| Crystal | Symmetry | Case | Method | Remark | Result |
|---|---|---|---|---|---|
| InBN2 | No. 156 | - | ML-DFT-r2SCAN | - | orientation-averaged linear expansion coefficient α(300 K) 4.9 ppm/K |
| C16H17ClO | No. 2 | neutral O monovacancy, O-rich | ML-DFT-r2SCAN | - | formation energy 3.08 eV |
| CaRhAl5 | P4/mmm | (112) surface | an ML model of the study of adsorption in HSE06 (starting from r²SCAN's structures) | - | energy of chlorine adsorption with the Heyd–Scuseria–Ernzerhof (HSE06) functional -2.06 eV |
| BaGeCO5 | No. 11 | carriers: electrons | ML-HSE06 with spin-orbit coupling where it matters, over all directions | - | me* 0.61 m_e |
| MoTa3TmS8 | No. 63 | (001) face | an ML model of the study of adsorption in HSE06+D4 (starting from r²SCAN's structures) | - | adsorption energy ΔE_H calculated with HSE06+D4 -0.36 eV |
| TaNb electrode on a-ZrO2 | - | - | ML-DFT-r2SCAN | a learned potential made the glass | W_sep (unrelaxed) 3.54 J m-2 |
| Td-MoTe2–PdS2 monolayer interface | - | - | ML-r²SCAN+rVV10 | - | Wad (unrelaxed) 0.28 J m-2 |
| CoNaRb2F6 | No. 71 | - | ML-r²SCAN+U and HSE06 | - | static relative permittivity 6.43 |
| Ga2InAs3 | No. 36 | (110) face | ML-RPBE | - | adsorption energy of atomic nitrogen at the GGA-RPBE level 1.75 eV |
| CoIrTi6 | No. 123 | - | ML-DFT-r2SCAN | - | predicted energy band gap 0.00 eV |
| Ca-doped Al at 500 K | - | - | ML-DFT-r2SCAN | - | segregation free energy at grain boundaries (ΔF_seg) -1.11 eV |
| TiZn2O4 | No. 62 | Zn–Ti exchange defect, charge: 0 | ML-r²SCAN+U | - | energy cost of swapping two nearby atoms 1.98 eV |
| Ag2Cd7S8 | I-4m2 | - | ML-r²SCAN+rVV10 | - | enthalpy of formation -0.65 eV per atom |
| RbTmS2 (0001) [R-3m]/ZnSnP2 (100) [I-42d] junction | - | - | ML-r²SCAN+rVV10 | this method failed a lab check | interfacial work of separation 0.32 J m-2 |
| Cd2CO4 | No. 62 | - | ML-DFT-r2SCAN | - | ion-clamped dielectric constant (r²SCAN) 3.49 |
| MgRbPO4 | No. 33 | (010) face | ML-r²SCAN+rVV10 | - | IP 5.66 eV |
| SrSO4 | No. 82 | - | ML-DFT-r2SCAN | - | elastic shear modulus 18.9 GPa |
| AlHgI4 | No. 2 | - | ML-DFT-HSE06 | - | predicted energy band gap 2.89 eV |
| SO3 | No. 47 | - | ML-r²SCAN+rVV10 | - | bulk modulus 19.1 GPa |
| Ag2Ga8Ca7Ba6 | No. 2 | - | ML-DFT-r2SCAN | - | electron-phonon resistivity at 300 K 195 μΩ·cm |
| Pd2Fe2Mg | No. 11 | - | ML-DFT-r2SCAN | - | elastic shear modulus 43.1 GPa |
| Al | No. 225 | niobium dissolved at low concentration | ML-DFT-r2SCAN | - | heat of solution with respect to the pure elemental solute -1.10 eV |
| MnLi2N2 | No. 72 | - | ML-DFT-r2SCAN | - | static relative permittivity 15.1 |
| TbTlSe2 | No. 166 | neutral Se monovacancy, Se-rich | ML-r²SCAN+rVV10 | - | formation energy 4.36 eV |
| MgPd2Tb2 | No. 127 | (201) face | an ML model of the study of adsorption in HSE06 (starting from r²SCAN's structures) | - | energy of sulfur adsorption with the Heyd–Scuseria–Ernzerhof (HSE06) functional -2.79 eV |
| Fr8I3BrCl4 | No. 44 | - | ML-r²SCAN+rVV10 | - | mh 4.6 m_e |
| AlPdRhLa | No. 47 | - | ML-DFT-r2SCAN | - | predicted energy band gap 0.00 eV |
| Ga2Ni3GeO8 | No. 198 | O monovacancy | ML-r²SCAN with HSE06 band edges | further charges may be stable | (0/1+) level relative to the valence band maximum 2.09 eV |
| amorphous SiO2/HfO2 with a mixed-oxide dipole layer (50% Lu, 50% Nb) | - | - | ML-DFT-r2SCAN | a learned potential made the glass; this method failed a lab check; the HfO2 is largely crystalline | threshold voltage shift -0.066 V |
| P-6m2 MoC(10-10) on P31c Si3N4(10-10) | - | - | ML-r²SCAN+rVV10 with HSE06 band edges | this method failed a lab check | electron injection barrier 4.05 eV |
| a-Zr0.68Ta0.18Nb0.14O2.16 | - | - | ML-r²SCAN+rVV10 | a learned potential made the glass | Young modulus 123 GPa |
| Ba3Te2O | P-3m1 | - | ML-DFT-HSE06 | - | high-frequency dielectric constant ε∞ 5.04 |